Task: estimate the ML-r2SCAN+U result for FeAl2O4 (I41/amd) (at 300 K).
Answer: lattice thermal conductivity along the c axis 14.5 W/(m K)

Task: estimate the ML-r2SCAN result for MgGdPO (P1, no. 1) (T/K = 300).
Answer: lattice thermal conductivity along the c axis 4.6 W/(m K)

Task: estimate the ML-r2SCAN result for SrLiBS₃ (P2₁/c, no. 14) (T/K = 300).
Answer: lattice thermal conductivity along the c axis 1.05 W/(m K)

Task: estimate the ML-r2SCAN result for In₂Fe₄O₉ (P3̄c1, no. 165) (T/K = 300).
Answer: lattice thermal conductivity along the c axis 8.4 W/(m K)

Task: estimate the ML-r2SCAN result for NbInZn₂N₄ (Pmn2₁, no. 31) (T/K = 300).
Answer: lattice thermal conductivity along the c axis 30.6 W/(m K)

Task: estimate the ML-r2SCAN result for VBa₂N₃ (C2/c, no. 15) (T/K = 300).
Answer: lattice thermal conductivity along the c axis 2.01 W/(m K)

Q: What does ML-r2SCAN+rVV10 give for SiSe₃ (C2/m, no. 12) (T/K = 300)?
A: The lattice thermal conductivity along the c axis is 0.96 W/(m K).

Q: What does ML-r2SCAN give for AuAgF₄ (C2/m, no. 12) (T/K = 300)?
A: The lattice thermal conductivity along the c axis is 1.22 W/(m K).

Task: estimate the ML-r2SCAN result for Y6SO12 (P-6m2) (at 300 K).
Answer: lattice thermal conductivity along the c axis 4.4 W/(m K)

Q: What does ML-r2SCAN give for Al₂CuNaS₄ (Pmn2₁, no. 31) (T/K = 300)?
A: The lattice thermal conductivity along the c axis is 2.83 W/(m K).

Q: What does ML-r2SCAN+rVV10 give for AlBa₃Sb₃ (Cmce, no. 64) (T/K = 300)?
A: The lattice thermal conductivity along the c axis is 1.14 W/(m K).

Q: What does ML-r2SCAN give for BiMnS2I (Pnma) (at 300 K)?
A: The lattice thermal conductivity along the c axis is 0.75 W/(m K).

Task: estimate the ML-r2SCAN result for W₂Pt₂CaSrO₁₂ (P1̄, no. 2) (T/K = 300).
Answer: lattice thermal conductivity along the c axis 3.34 W/(m K)

Q: What does ML-r2SCAN+rVV10 give for Ge2SiP3 (C2/m) (at 300 K)?
A: The lattice thermal conductivity along the c axis is 9.5 W/(m K).

Q: What does ML-r2SCAN give for HgGa₂Sc₂MgS₈ (Pnma, no. 62) (T/K = 300)?
A: The lattice thermal conductivity along the c axis is 1.60 W/(m K).

Task: estimate the ML-r2SCAN result for CoCd₉Zn₂S₁₂ (R3m, no. 160) (T/K = 300).
Answer: lattice thermal conductivity along the c axis 7.2 W/(m K)